crystal & space group & theory & result \\
\hline
Mg$_{2}$Be$_{3}$H$_{8}$N$_{6}$ & No. 2 & ML-r²SCAN & F$_{vib}$(298 K) 176 meV atom⁻¹ \\
Hf21Ti2IrO48 & P3m1 & ML-r²SCAN & DOS effective mass m$_{d}$* of the conduction band 10.1 m_e \\